Estimated by a model fitted to DFT

[surrogate r2SCAN+rVV10] YPt2(110) [Fd-3m]/PbTe(100) [Fm-3m] (remark: this method failed a lab check: work of separation): work of separation = 1.41 J/m²
[surrogate r2SCAN+rVV10] P-3m1 CaZn2As2(0001) on R-3m RbNdO2(0001): work of separation = 0.42 J/m²
[surrogate r2SCAN+rVV10] Al(001) on TiB(210) (FeB structure) (remark: this method has passed no lab check, and failed one on pairs that react): work of separation = 3.26 J/m²
[surrogate r2SCAN+rVV10] NaBr(110) [Fm-3m]/GeSe(100) [Pnma]: work of separation = 0.24 J/m²
[surrogate r2SCAN+rVV10] YSi2(001) [I4_1/amd]/ThP(100) [Fm-3m]: work of separation = 1.53 J/m²
[surrogate r2SCAN+rVV10] LiZnP(110) [F-43m]/PbS(100) [Fm-3m]: work of separation = 0.49 J/m²
[surrogate r2SCAN+rVV10] Cd(10-11) [P6_3/mmc]/Ba2Nb5O9(001) [P4/mmm]: work of separation = 0.99 J/m²
[surrogate r2SCAN+rVV10] Hf3Al3C5(0001) [P6_3/mmc]/LaCu2(10-11) [P6/mmm]: work of separation = 2.61 J/m²
[surrogate r2SCAN+rVV10] BaSe3(101) [P-42_1m]/InP(111)B [F-43m]: work of separation = 0.95 J/m²
[surrogate r2SCAN+rVV10] AuSn(10-11) [P6_3/mmc]/TaNi2(001) [I4/mmm]: work of separation = 3.38 J/m²
[surrogate r2SCAN+rVV10] Ibam SiSe2(010) on I-4 InPS4(100): work of separation = 0.15 J/m²
[surrogate r2SCAN+rVV10] CoPt(100) [P4/mmm]/Yb(100) [Fm-3m]: work of separation = 3.86 J/m²
[surrogate r2SCAN+rVV10] Co(111) [Fm-3m]/CoSi2(111) [Fm-3m]: work of separation = 4.1 J/m²
[surrogate r2SCAN+rVV10] Sr3Ti2O7(001) [I4/mmm]/Sr2Sn(001) [Pnma]: work of separation = 0.64 J/m²
[surrogate r2SCAN+rVV10] F-43m CuI(100) on F-43m InP(100): work of separation = 1.53 J/m²
[surrogate r2SCAN+rVV10] TbZn(100) [Pm-3m]/Ni3C(11-23) [R-3c]: work of separation = 4.3 J/m²
[surrogate r2SCAN+rVV10] Pnma Co2Si(101) on P-421m AgYTe2(101) (remark: this method failed a lab check: work of separation): work of separation = 2.02 J/m²
[surrogate r2SCAN+rVV10] SrS(100) [Fm-3m]/SnO2(100) [P4_2/mnm]: work of separation = 0.61 J/m²
[surrogate r2SCAN+rVV10] Li(111) [Im-3m]/V(111) [Im-3m]: work of separation = 2.09 J/m²
[surrogate r2SCAN+rVV10] P63/mmc Zr3Al3C5(0001) on Fm-3m YPo(100): work of separation = 1.74 J/m²
[surrogate r2SCAN+rVV10] F-43m AlP(100) on Pca21 Bi2MoO6(100): work of separation = 1.66 J/m²
[surrogate r2SCAN+rVV10] HfB2(10-11) [P6/mmm]/Ga2Te5(121) [I4/m] (remark: this method failed a lab check: work of separation): work of separation = 1.72 J/m²
[surrogate r2SCAN+rVV10] CuPd(110)–ReB2(10−10) interface (remark: this method has passed no lab check, and failed one on pairs that react): work of separation = 4.27 J/m²
[surrogate r2SCAN+rVV10] Ni2Si(101) [Pnma]/MnAs(10-10) [P6_3/mmc]: work of separation = 2.4 J/m²
[surrogate r2SCAN+rVV10] YSb(100) [Fm-3m]/ZrO2(101) [P4_2/nmc] (remark: this method failed a lab check: work of separation): work of separation = 0.95 J/m²
[surrogate r2SCAN+rVV10] P63/mmc Pt2B(10-10) on Pm-3m ThRh3(110): work of separation = 4.16 J/m²
[surrogate r2SCAN+rVV10] Nb4O5(100) [P4_2/nmc]/Nd(0001) [P6_3/mmc]: work of separation = 2.99 J/m²
[surrogate r2SCAN+rVV10] ZrIr3(111) [Pm-3m]/RuAl(100) [Pm-3m]: work of separation = 4.98 J/m²
[surrogate r2SCAN+rVV10] Pd(100) [Fm-3m]/P2O5(100) [Pnma] (remark: this method failed a lab check: work of separation): work of separation = 0.37 J/m²
[surrogate r2SCAN+rVV10] YbIn(110) [Pm-3m]/TiO2(110) [P4_2/mnm] (remark: this method failed a lab check: work of separation): work of separation = 1.91 J/m²
[surrogate r2SCAN+rVV10] P63/mmc Ti2GaN(10-11) on Fm-3m Pt(100): work of separation = 4.61 J/m²
[surrogate r2SCAN+rVV10] Cu2O(110) [Pn-3m]/BaPbO3(001) [Imma]: work of separation = 1.69 J/m²